Machine-learning estimates, not calculations

β-gallium sesquioxide (space group No. 12), Li replacing Ga adjacent to Ag replacing Ga | ML-predicted HSE06 | association energy ((Ag(Ga)-Li(Ga))[+] from Ag(Ga)[0] + Li(Ga)[+], energy released on pairing) 1.22 eV
rhombohedral lanthanum aluminium oxide, interstitial N atom adjacent to As replacing O | ML-HSE06 | association energy ((As(O)-N(i))[4+] from As(O)[3+] + N(i)[+], energy released on pairing) 1.39 eV
4H-SiC (space group P63mc), C on Si's site next to Sr on C's site | estimated HSE06 | association energy ((C(Si)-Sr(C))[2-] from C(Si)[0] + Sr(C)[2-], energy released on pairing) 2.07 eV
zinc-blende GaAs (space group F-43m), Zn on Ga's site next to interstitial C | surrogate HSE06 | association energy ((Zn(Ga)-C(i))[-] from Zn(Ga)[-] + C(i)[0], energy released on pairing) 0.28 eV
alpha-tin(II) oxide, interstitial Li atom adjacent to K replacing Sn | ML-HSE06 | association energy (Fermi level in the middle of the gap, energy released on pairing) 0.37 eV
bixbyite diindium trioxide (space group No. 206), interstitial N atom adjacent to Sb replacing In | estimated HSE06 | association energy ((Sb(In)-N(i))[2+] from Sb(In)[2+] + N(i)[0], energy released on pairing) 0.21 eV
diamond (carbon), interstitial F atom adjacent to substitutional Be | ML-predicted HSE06 | association energy ((Be(C)-F(i))[2-] from Be(C)[-] + F(i)[-], energy released on pairing) 0.38 eV
ordered Hf0.5Zr0.5O2 (space group No. 7), O vacancy adjacent to W replacing Hf, ordered alloy | estimated HSE06 | association energy ((W(Hf)-V(O))[-] from W(Hf)[-] + V(O)[0], energy released on pairing) 1.05 eV
aluminium nitride, Sc replacing Al adjacent to Cl replacing N | ML-estimated HSE06 | association energy (neutral defects, energy released on pairing) 0.51 eV
monoclinic HfO2 (space group P21/c), I on O's site next to interstitial Ni | estimated HSE06 | association energy ((I(O)-Ni(i))[2+] from I(O)[+] + Ni(i)[+], energy released on pairing) 0.17 eV
beta-trisilicon tetranitride, In replacing Si adjacent to Hf replacing Si | surrogate HSE06 | association energy ((Hf(Si)-In(Si))[3-] from Hf(Si)[2-] + In(Si)[-], energy released on pairing) -0.75 eV
rutile germanium(IV) oxide, Ta replacing Ge adjacent to C replacing Ge | ML-HSE06 | association energy (Fermi level at the valence band maximum, energy released on pairing) 0.25 eV
2H-moly disulfide (space group No. 194), Sn replacing Mo adjacent to Ga replacing Mo | surrogate HSE06 | association energy ((Ga(Mo)-Sn(Mo))[-] from Ga(Mo)[-] + Sn(Mo)[0], energy released on pairing) 0.26 eV
cubic scandium sesquioxide (space group No. 206), interstitial H atom adjacent to Ca replacing Sc | ML-predicted HSE06 | association energy ((Ca(Sc)-H(i))[2-] from Ca(Sc)[-] + H(i)[-], energy released on pairing) -0.19 eV
rutile SnO2 (space group P42/mnm), Cu on Sn's site next to Y on Sn's site | ML-estimated HSE06 | association energy ((Cu(Sn)-Y(Sn))[0] from Cu(Sn)[0] + Y(Sn)[0], energy released on pairing) 1.3 eV
CuAu-I ordered In0.5Ga0.5As (space group No. 115), interstitial Fe atom adjacent to Sn replacing In, ordered alloy | surrogate HSE06 | association energy ((Sn(In)-Fe(i))[2+] from Sn(In)[+] + Fe(i)[+], energy released on pairing) -0.32 eV
baddeleyite (zirconium(IV) oxide), Ba replacing Zr adjacent to B replacing Zr | ML-predicted HSE06 | association energy ((B(Zr)-Ba(Zr))[3-] from B(Zr)[-] + Ba(Zr)[2-], energy released on pairing) 0.89 eV
sinoite (disilicon dinitride oxide), O vacancy adjacent to Na replacing Si | ML-predicted HSE06 | association energy ((Na(Si)-V(O))[2-] from Na(Si)[2-] + V(O)[0], energy released on pairing) 2.75 eV
indium gallium zinc oxide (space group No. 10), Zn vacancy adjacent to Fe replacing In, ordered alloy | ML-estimated HSE06 | association energy (neutral defects, energy released on pairing) 0.15 eV
rutile titanium(IV) oxide, interstitial Mn atom adjacent to Na replacing Ti | ML-estimated HSE06 | association energy ((Na(Ti)-Mn(i))[-] from Na(Ti)[3-] + Mn(i)[2+], energy released on pairing) 0.69 eV
zinc-blende Si0.5Ge0.5 (space group No. 216), interstitial Cu atom adjacent to the Si vacancy, ordered alloy | ML-estimated HSE06 | association energy ((V(Si)-Cu(i))[0] from V(Si)[-] + Cu(i)[+], energy released on pairing) 1.33 eV
elemental silicon, interstitial Na atom adjacent to substitutional Zr | surrogate HSE06 | association energy (neutral defects, energy released on pairing) 0.19 eV
indium monophosphide, Zn replacing In adjacent to Mn replacing In | ML-predicted HSE06 | association energy (neutral defects, energy released on pairing) 0.55 eV
h-boron nitride, Zr replacing B adjacent to Al replacing B | ML-estimated HSE06 | association energy ((Al(B)-Zr(B))[-] from Al(B)[0] + Zr(B)[-], energy released on pairing) 0.92 eV
gallium mononitride, Se replacing N adjacent to C replacing Ga | estimated HSE06 | association energy ((C(Ga)-Se(N))[+] from C(Ga)[+] + Se(N)[+] + e⁻, energy released on pairing) 1.16 eV
zinc monoxide, Mg replacing Zn adjacent to Fe replacing Zn | ML-predicted HSE06 | association energy (Fermi level in the middle of the gap, energy released on pairing) 0.05 eV
2H-tungsten(IV) selenide (space group No. 194), Zr replacing W adjacent to Si replacing W | ML-estimated HSE06 | association energy ((Si(W)-Zr(W))[2-] from Si(W)[-] + Zr(W)[-], energy released on pairing) 0.17 eV
MgO (space group Fm-3m), interstitial Cl next to interstitial Cr | ML-HSE06 | association energy (Fermi level at the conduction band minimum, energy released on pairing) 0.62 eV
hexagonal lanthanum sesquioxide (space group No. 164), I replacing O adjacent to Cl replacing O | estimated HSE06 | association energy (neutral defects, energy released on pairing) 1 eV
quartz (silicon(IV) oxide) (space group No. 154), Lu replacing Si adjacent to C replacing Si | surrogate HSE06 | association energy (neutral defects, energy released on pairing) 1.45 eV
alpha-aluminum(III) oxide (space group No. 167), Br replacing O adjacent to Be replacing Al | ML-HSE06 | association energy ((Be(Al)-Br(O))[+] from Be(Al)[0] + Br(O)[+], energy released on pairing) 1.43 eV